Estimates, from a fitted model

Each compound, then its ML-estimated thermal conductivity λ [W m⁻¹ K⁻¹]
Sr3Tm4O9, 2.18
HgMoSO3F7, 0.85
La2S4O11, 2.11
VNiSb4, 7.9
Ni2AlO4, 7.8
Li0.92Ag0.08InSe2, 2.68
Ti3Cu3Sb4, 3.43
Os2Bi2O7, 4.03